ML-r2SCAN predicts that GaCu$_{2}$SmBa$_{2}$O$_{7}$ (space group Ima2, No. 46) has a bulk modulus of 116 GPa.
ML-r2SCAN predicts that rhombohedral W$_{3}$Nb$_{3}$O$_{8}$ (space group R3, rhombohedral) has a bulk modulus of 183 GPa.
ML-r2SCAN gives Li2Be8C3N2 (space group R-3m) a bulk modulus of 167 GPa.
ML-r2SCAN predicts that hexagonal AgZn$_{3}$Si$_{4}$P$_{4}$ (space group P6$_{3}$mc, hexagonal) has a bulk modulus of 85 GPa.
ML-r2SCAN predicts that Cd2Hf2Si (space group P1) has a bulk modulus of 103 GPa.
ML-r2SCAN predicts that ScInO3 (space group R-3) has a bulk modulus of 181 GPa.
ML-r2SCAN predicts that monoclinic La$_{6}$Hf$_{4}$Fe$_{9}$Ge$_{15}$B$_{2}$ (space group Pc, monoclinic) has a bulk modulus of 98 GPa.
ML-r2SCAN+rVV10 predicts that orthorhombic Li$_{3}$AgGe$_{4}$Te$_{5}$S (space group Ibam, orthorhombic) has a bulk modulus of 38.1 GPa.
ML-r2SCAN+rVV10 gives Gd2SnTe (space group I41/amd) a bulk modulus of 59 GPa.
ML-r2SCAN gives orthorhombic Y$_{2}$Cu$_{2}$Ir$_{3}$In$_{4}$ (space group Fmmm, orthorhombic) a bulk modulus of 118 GPa.
ML-r2SCAN gives cubic Sc$_{3}$HfIr$_{8}$Ga$_{4}$ (space group Pm-3m, cubic) a bulk modulus of 219 GPa.
ML-r2SCAN gives rhombohedral Zr$_{3}$MgZn$_{8}$ (space group R3m, rhombohedral) a bulk modulus of 106 GPa.
ML-r2SCAN predicts that Mn3NiAl4 (space group Pbam) has a bulk modulus of 107 GPa.
ML-r2SCAN+rVV10 gives monoclinic LiGaCuGe$_{2}$P$_{7}$ (space group Pc, monoclinic) a bulk modulus of 68 GPa.
ML-r2SCAN gives tetragonal LaCuAl$_{3}$ (space group I4mm, tetragonal) a bulk modulus of 86 GPa.
ML-PBEsol predicts that trigonal Ca$_{2}$LaNiBi$_{2}$Sb$_{2}$ (space group P-3m1, trigonal) has a bulk modulus of 50.1 GPa.